Properties predicted by machine learning for known or invented materials

Calculations on Sr₂MoO₄ (space group Fdd2) with ML-r²SCAN+U and HSE06 yield an ε∞ of 4.63.